Surrogate-model predictions

| compound | method | remark | interfacial work of separation [J/m^2] |
|---|---|---|---|
| tetragonal Ir3Si(001)/hexagonal Mg(0001) | ML-predicted r2SCAN+rVV10 | - | 4 |
| I41/amd ThCl4(001) on Pnma PbBi2S4(001) | ML-predicted r2SCAN+rVV10 | - | 0.4 |
| Pm-3n W(110) on Fm-3m Rb2PbCl6(110) | ML-predicted r2SCAN+rVV10 | this method failed a lab check: work of separation | 2 |
| V(110) on top of PbWO4(101) | ML-predicted r2SCAN+rVV10 | this method failed a lab check: a work of adhesion's change between two substrates | 2.1 |
| hexagonal Ta4AlC3(0001)/hexagonal Zr5Si3(10-10) | ML-predicted r2SCAN+rVV10 | - | 4.4 |
| bcc Nb(110)/tetragonal Th2N2Te(102) | ML-predicted r2SCAN+rVV10 | this method failed a lab check: work of separation | 1.7 |
| hexagonal WC(10-11)/cubic MgAu(110) | ML-predicted r2SCAN+rVV10 | - | 2.7 |
| cubic NbO(100)/bcc K(100) | ML-predicted r2SCAN+rVV10 | - | 0.8 |
| I4/mmm Gd2BiO2(101) on C2/c BiO2(100) | ML-predicted r2SCAN+rVV10 | this method failed a lab check: work of separation | 2.8 |
| Pm-3m YbHg(110) on Ia-3 Y2O3(110) | ML-predicted r2SCAN+rVV10 | this method failed a lab check: work of separation | 1.8 |
| hexagonal TaS2(0001)/hexagonal TiSe(10-10) | ML-predicted r2SCAN+rVV10 | - | 0.4 |
| α-Pt2Si(112)/tetragonal W2B(211) | ML-predicted r2SCAN+rVV10 | - | 3.9 |